Neural-network predictions for materials that may not exist (not first-principles results):

monoclinic holmium orthovanadate (HoVO$_4$) (space group P2$_1$/c)
functional: ML-r2SCAN
average LTC at 300 K excluding isotope scattering, from r2SCAN Boltzmann transport calculations: 2.63 W/(m K)